# Values estimated by a neural network for materials that may not exist

With ML-r²SCAN, we obtain for RhO2 on 3C-SiC(110) an interface energy of -4.70 J/m².
Calculations on amorphous zirconium aluminum silicon titanium oxide (Zr$_{0.58}$Al$_{0.25}$Si$_{0.09}$Ti$_{0.08}$O$_{1.875}$) with ML-r²SCAN with HSE06's shift (remark: a learned potential made the glass; this method failed a lab check) yield an estimated optical gap E$_{opt}$ from Tauc extrapolation of 4.60 eV.
With ML-r²SCAN+U, we obtain for the point defect $\mathrm{V_{O}}^{×}$ in trigonal calcium magnesium oxide (CaMg$_{7}$O$_{12}$) [P$\bar{3}$m1] (O-rich) an E$_{form}$ of 0.57 eV.
With ML-HSE, we obtain for a (111) slab of monoclinic CaGeP$_{2}$O$_{8}$ [C2/m] (from the bulk band edges) a VBM depth below vacuum of 9.03 eV.